All results below come from a machine-learned surrogate that estimates what the named method would give; none is a calculation or measurement. Some random noise has been added.

The entry for Ce(111) in contact with α-MoB-type MoB(110) across an interface containing 1.2e15 O atoms per square centimetre (remark: this method has passed no lab check, and failed one on pairs that react) records the surrogate r2SCAN+rVV10 work of separation as 0.7 J/m^2.
Our surrogate r²SCAN estimate of the relaxed film-substrate work of separation for a layer of In(101) on a substrate of rock salt-type HfC(001) with a sheet density of 7.6e14 P atoms per cm² sandwiched between them (remark: not checked against measurements) is 0.34 J/m^2.
Note on the Ru(0001)-on-C-terminated ζ-Fe2N-type W$_{2}$C(110) interface carrying Al at a coverage of 1/2 ML (remark: not checked against measurements): relaxed work of separation (impurity left on the energetically preferred surface) with surrogate r²SCAN is 2.86 J/m^2.
For reference, the surrogate r²SCAN relaxed separation work (lower of the values for leaving the impurity on the film or on the substrate) for AgMg(110) on orthorhombic perovskite-type LaScO$_{3}$(100) with 8.7 atoms of F per square nanometre where the two meet (remark: not checked against measurements) is 1.3 J/m^2.
In the case of Fe(110) on CuAl2-type Ni$_{2}$B(101) with 0.23 ML of H between them (remark: this method has passed no lab check, and failed one on pairs that react), the film-substrate work of separation (including relaxation, with the impurity remaining on the surface where it is more stable) from surrogate r2SCAN+rVV10 is 4.12 J/m^2.
For the Ir(111)/wurtzite-type ZnO(10$\bar{1}$0) boundary decorated with C impurities at 3.0e14 cm⁻² (remark: this method failed a lab check: a work of adhesion's change between two substrates), the surrogate r2SCAN+rVV10 separation energy per unit area (after relaxation, impurity kept on the side that minimizes the energy) is about 2.05 J/m^2.
For a film of W(110) on TaN(001) (rock salt type) with 4.2 atoms/nm² of Zr at the interface (remark: not checked against measurements), the work of separation (relaxed, with the impurity staying on whichever surface gives the lower energy) at the surrogate r²SCAN level of theory is 1.8 J/m^2.
Surrogate r²SCAN relaxed separation work for Al(111) on rhombohedral trifluoride-type AlF$_{3}$(01$\bar{1}$2) with S at a dose of 4.2e14 cm^-2 where the two meet (remark: not checked against measurements): 0.3 J/m^2.
At the surrogate r²SCAN level, the work of separation (relaxed separated slabs minus the joined interface, per unit area, with the impurity on its preferred side) for the In(101)/CrB-type NbB(010) boundary decorated with O impurities at 2.6e14 cm⁻² (remark: not checked against measurements) is about 2.19 J/m^2.
For the CuAu(101)/rhombohedral perovskite-type LaAlO$_{3}$(10$\bar{1}$0) interface with an amount of Cr equivalent to 0.17 ML (remark: not checked against measurements), the relaxed separation energy per unit area at the surrogate r²SCAN level of theory is about 0.9 J/m^2.
Q: What is the surrogate r2SCAN+rVV10 relaxed separation energy per unit area for Ta(110) deposited over 2.8 atoms/nm² of Cr on M′-fergusonite-type YTaO$_{4}$(010) (remark: this method failed a lab check: a work of adhesion's change between two substrates)? A: 1.3 J/m^2.
